A fitted model's guesses for known or invented materials (not simulated directly):

- NbPd₃ (I4/mmm): ML-r2SCAN meta-GGA energy of formation -0.44 eV per atom
- H-doped hcp-Co at 500 K: ML-r2SCAN meta-GGA free energy of segregation to grain boundaries -0.18 eV
- SbAsSe₃ (Pnma), Laᵢ defect: an ML model of the study of a defect (r²SCAN+rVV10, against HSE06's band edges) (remark: further charges may be stable) defect's formation energy in mid-gap, under the growth that favours it 2.61 eV
- HgIn₂Se₃(001) (Pmma), from the bulk band edges: ML-HSE06 hybrid DFT ionization potential 5.67 eV
- MgPtIn(10-11) (P6₃/mmc): ML-r²SCAN+rVV10 work function 4.00 eV
- EuCuSF(212) (P4/nmm), from the bulk band edges: ML-r2SCAN meta-GGA ionization potential 2.85 eV
- R-3m KSmS2(10-14) on C2/m Ga2O3(100): ML-r²SCAN+rVV10 with HSE06 band edges (remark: 4f levels left out) valence offset (film less substrate) 2.15 eV
- Ga2O3 (Ia-3), O migration by the vacancy mechanism, charge: -2, path: the easiest: ML-HSE06 on a learned potential's paths migration barrier 1.07 eV
- melt-quenched amorphous Ga₁₁Ge₃₈Si₇S₄₄ (at.%): an ML model of a learned potential density 3.50 g/cm³
- Mg₁₄InSb(10-11) (P-6m2): ML-r2SCAN meta-GGA surface energy 0.64 J/m²
- Sc₂Pt/CdS (10-10): ML-r²SCAN with HSE06 band edges (remark: this method failed a lab check) electron barrier -0.06 eV
- melt-quenched amorphous Pb₅₃Si₉Se₃₈ (at.%): ML-r²SCAN with HSE06's shift (remark: a learned potential made the glass; this method failed a lab check) predicted Tauc gap 1.05 eV
- BaP₃AuI (Fmm2): ML-QSGW predicted band gap 1.62 eV
- KTl₃InI₅ (R3m): ML-r²SCAN+rVV10 mean electron mass 0.44 electron masses
- PbHf₀.₇₅Ti₀.₂₅O₃/KNbO₃ grown on Ba₀.₅Sr₀.₅HfO₃(001): an ML model of a dielectric-dependent hybrid + SOC (remark: this method failed a lab check) electron barrier from the first layer into the second -1.12 eV
- Y₁₂ZnCu₃Au₂ (I4₁md): ML-r2SCAN meta-GGA plasma frequency 1.63 eV
- 1L GaS/PdBi₂ interface: ML-r²SCAN+rVV10 with HSE06 band edges (remark: this method failed a lab check) electron barrier 0.38 eV
- InP/Hg₀.₆₈₇₅Mg₀.₃₁₂₅S grown on InP(001): ML-HSE06 + SOC (remark: this method failed a lab check) hole barrier from the first layer into the second 0.48 eV
- Li₄PtPb (P6/mmm), V_Pt⁰ defect, μ_Pt at the Pt-rich limit: ML-r2SCAN meta-GGA defect formation energy 1.96 eV
- PbUO4 (Pbcm): ML-r²SCANh predicted band gap 2.59 eV
- MgZr2AgSb (P4/nmm): ML-r2SCAN meta-GGA shear modulus 37.3 GPa
- Cs₄Na₂TbYF₁₂ (P-1): ML-r²SCAN+rVV10 bulk modulus 38.7 GPa
- YScPdAu (Amm2): ML-r2SCAN meta-GGA bulk modulus 97 GPa
- film of Hf (0001) on Ni₂B (101): ML-r²SCAN+rVV10 (remark: this method failed a lab check) work of separation 4.99 J/m²
- melt-quenched amorphous (SiO₂)₀.₄₉₅(TiO₂)₀.₄₃(La₂O₃)₀.₀₇₅: ML-r²SCAN+rVV10 (remark: a learned potential made the glass) formation energy -3.21 eV/atom
- BaCd₂As₂(10-11) (P-3m1): ML-r2SCAN meta-GGA ionization potential 3.79 eV
- Mg₂₈HgCd₂ZnO₃₂ (I4/mmm): ML-r2SCAN meta-GGA static permittivity 12.2
- melt-quenched amorphous (MgO)₀.₈₁(TiO₂)₀.₁₉: ML-r²SCAN+rVV10 (remark: a learned potential made the glass) density 3.20 g/cm³
- amorphous Bi49Al29Co22 oxide: ML-r²SCAN+rVV10 (remark: a learned potential made the glass) formation energy -1.93 eV/atom
- LaPtSb (I4/mmm): ML-r2SCAN meta-GGA shear modulus 32.3 GPa
- Li₁₀Sr₂Te₃Se₄(01-13) (P-3m1): ML-r²SCAN+rVV10 ionization potential 4.52 eV
- Zn₄B₂O₇ (C2): ML-r²SCAN0 electronic permittivity 2.91